Surrogate-model predictions

Formula  Theory  Remark  Work of separation [J m-2]
orthorhombic Pt2Ge3(001) grown on tetragonal YB4(100)  estimated r2SCAN+rVV10  -  2.42
Pnna GeAsSe(001) on I4/mmm Rb2CaH4(001)  estimated r2SCAN+rVV10  -  0.23
P6/mmm NbB2(10-11) on I41/a CaZnF4(112)  estimated r2SCAN+rVV10  this method failed a lab check: work of separation  0.99
P21/c MoO2(10-1) on I-42d AgInSe2(101)  estimated r2SCAN+rVV10  this method failed a lab check: work of separation  0.63
R-3m KSmS2(0001) on Fm-3m CrN(100)  estimated r2SCAN+rVV10  -  0.34
tetragonal FePt(100) grown on face-centered cubic Au(111)  estimated r2SCAN+rVV10  -  3.21
cubic LaS(100) grown on hexagonal MgB2(10-11)  estimated r2SCAN+rVV10  -  1.29
Hf(0001) on Pd-ended PdCoO2(0001) (delafossite structure)  estimated r2SCAN+rVV10  this method has passed no lab check, and failed one on pairs that react  6.06
tetragonal CuAl2(211) grown on trigonal Sc2C(10-10)  estimated r2SCAN+rVV10  -  2.59
Ru(0001) on HfGeO4(112) (scheelite structure)  estimated r2SCAN+rVV10  this method failed a lab check: a work of adhesion's change between two substrates  2.12
Ru(0001) in contact with WSi2(110) (molybdenum disilicide structure)  estimated r2SCAN+rVV10  this method has passed no lab check, and failed one on pairs that react  4.98
P-3m1 Sc2C(01-11) on Pm-3m HoMg(110)  estimated r2SCAN+rVV10  -  2.05
hexagonal YGa2(0001) grown on rhombohedral Ca2PI(0001)  estimated r2SCAN+rVV10  this method failed a lab check: work of separation  0.87
cubic VN(100) grown on L-Mg2NF(001)  estimated r2SCAN+rVV10  this method failed a lab check: work of separation  2.37
cubic antiperovskite K3OI(110) grown on cubic BeSe(100)  estimated r2SCAN+rVV10  -  0.42
I41md TaAs(001) on Pm-3m Cu3Au(110)  estimated r2SCAN+rVV10  -  3.74
tetragonal NbAs(001) grown on cubic LuS(100)  estimated r2SCAN+rVV10  -  2.56
CrSi2-type TaGe2(0001) grown on palmierite-type Ba3P2O8(0001)  estimated r2SCAN+rVV10  this method failed a lab check: work of separation  0.68
cubic SrTl(110) grown on cubic antiperovskite K3AuO(110)  estimated r2SCAN+rVV10  this method failed a lab check: work of separation  0.86
orthorhombic Ti3B4(001) grown on monoclinic Y2SiO5(10-1)  estimated r2SCAN+rVV10  this method failed a lab check: work of separation  1.65
P63/mmc Ti2AlN(0001) on P21/c Sr2B2O5(100)  estimated r2SCAN+rVV10  this method failed a lab check: work of separation  1.04
cubic Ir(110) grown on α-Ti2Se(010)  estimated r2SCAN+rVV10  -  5.13
Pm-3m BaNbO3(100) on Fm-3m NdTe(100)  estimated r2SCAN+rVV10  -  1.29
hexagonal BaAg5(11-21) grown on rhombohedral Sb(01-15)  estimated r2SCAN+rVV10  -  1.21
R-3m PtCoO2(0001) on Im-3m Nb(110)  estimated r2SCAN+rVV10  -  6.79
monoclinic ZrO2(11-1) grown on orthorhombic Ge2ON2(110)  estimated r2SCAN+rVV10  -  1.53
Cu(111) on GeO2(0001) (quartz structure)  estimated r2SCAN+rVV10  this method failed a lab check: a work of adhesion's change between two substrates  0.37
cubic YZn(110) grown on rhombohedral ZnTiO3(0001)  estimated r2SCAN+rVV10  this method failed a lab check: work of separation  2.47
fcc Cu(100) grown on orthorhombic Ca2Sn(100)  estimated r2SCAN+rVV10  this method failed a lab check: work of separation  1.7
hexagonal WC(10-10) grown on Cu3Au-type HfIr3(110)  estimated r2SCAN+rVV10  -  5.34
Cu(111) in contact with W2B(101) (CuAl2 structure)  estimated r2SCAN+rVV10  this method has passed no lab check, and failed one on pairs that react  3.93
monoclinic Ga4GeO8(001) grown on orthorhombic TlF3(010)  estimated r2SCAN+rVV10  -  1.28